| compound | space group | system | theory | remark | result |
|---|---|---|---|---|---|
| In₂AsP | I4̄2d | Sn_In defect, in the growth that favours it most | ML-r2SCAN+rVV10 with HSE06 band edges | further charges may be stable | defect formation energy with E_F halfway between the VBM and CBM -0.14 eV |
| AgNaCl₂ | R3̄m | Cd_Ag defect | an ML model of the study of a defect (r2SCAN, against HSE06's band edges, with one trapped carrier's self-interaction removed) | further charges may be stable | E_form (mid-gap Fermi level, growth conditions favoring the defect) 0.66 eV |
| Ba2MgAs2 | Cmc21 | interstitial Mg, in the growth that favours it most | ML-r2SCAN+rVV10 with HSE06 band edges | further charges may be stable | defect formation energy with E_F halfway between the VBM and CBM 0.53 eV |
| MgGeN₂ | Pna2₁ | Li_Mg defect, in the growth that favours it most | ML-r2SCAN with HSE06 band edges | further charges may be stable | defect formation energy with E_F halfway between the VBM and CBM 1.47 eV |